Estimated by a model fitted to DFT

compound & symmetry & system & functional & result \\
\hline
Ge & Fd-3m & interstitial Hf atom in charge state 0, diamond-cubic & ML-predicted r2SCAN & migration barrier 1.77 eV \\
Y3Al5O12 & Ia-3d & Br migration by the interstitial mechanism, garnet, charge +3 & surrogate r2SCAN & migration barrier 1.42 eV \\
BAs & F-43m & Cd_B with a neighbouring V_B, q = -4, zinc-blende & estimated HSE06 & kinetic barrier to long-range diffusion 4.03 eV \\
3C-SiC & - & interstitially diffusing Ta, q = +3 & ML-HSE06 & migration barrier 2.13 eV \\
rutile GeO2 & - & interstitial Ca carrying total charge +2 & surrogate r2SCAN & long-range migration barrier 0.45 eV \\
wurtzite GaN & - & Ag in interstitial configuration [+2] & ML-predicted HSE06 & migration barrier 0.86 eV \\
YF3 & Pnma & boron migration by the interstitial mechanism, orthorhombic, charge +3 & ML-estimated HSE06 & kinetic barrier to long-range diffusion 1.07 eV \\
In2O3 & - & mobile interstitial Lu in charge state +3, bixbyite & surrogate r2SCAN & migration barrier 1.86 eV \\
AlAs & - & Zr interstitial [+1], zinc-blende & ML-r2SCAN & migration barrier 2.2 eV \\
HfO2 & - & Ru_i(+2), monoclinic & estimated r2SCAN & hopping barrier for long-range diffusion 3.64 eV \\
GaSb & F-43m & Mo in interstitial configuration [+1], zinc-blende & ML-HSE06 & migration barrier 1.09 eV \\
ordered zincblende SiGe & F$\bar{4}$3m, cubic & migration of the vanadium interstitial, 1- charge state & surrogate r²SCAN & migration barrier 1.26 eV \\